| formula | symmetry | method | result |
|---|---|---|---|
| trigonal Be2In5La4Zn9 | P-3m1 | ML-DFT-r2SCAN | D(E_F) 0.344 per eV per atom |
| orthorhombic IrSbTe4 | Pca2_1 | ML-r²SCAN+rVV10 | Debye temperature 195 K |
| monoclinic B4N4NiPd3Sr4 | Pm | ML-DFT-r2SCAN | D(E_F) 0.180 per eV per atom |
| hexagonal LaSbSr | P6_3/mmc | ML-r²SCAN+rVV10 | ħω_p (max) 3.13 eV |
| orthorhombic O8Sb2SrV | Cmmm | ML-r²SCAN+U | m_h* (∥ c) 14.6 m_e |
| tetragonal Au5Fe4Mg | P4/mmm | ML-DFT-r2SCAN | C11 187 GPa |
| Zn2Sn3O8 | P4332 | ML-DFT-HSE06 | predicted direct band gap 3.53 eV |
| Co7Zn | P-6m2 | ML-DFT-r2SCAN | bare conduction-electron plasma energy E_p 5.89 eV |